| formula | theory | E_v(film) - E_v(substrate) [eV] |
|---|---|---|
| orthorhombic GeS (001) on tetragonal ZnSnAs2 (110), coincidence cell 2 | ML-r²SCAN+rVV10 with HSE06 band edges | -0.19 |
| cubic CaO (100) on tetragonal CuGaS2 (110) | ML-r²SCAN+rVV10 with HSE06 band edges | -1.44 |